{"compound": "(11-20)-oriented ordered GeTe0.875Se0.125 surface", "space_group": "R3m", "method": "ML-r²SCAN+rVV10", "E_vac − E_VBM [eV]": 4.82}
{"compound": "U6WMn", "space_group": "R3m", "system": "(11-23) surface", "method": "ML-r2SCAN meta-GGA", "surface energy σ [J/m²]": 2.05}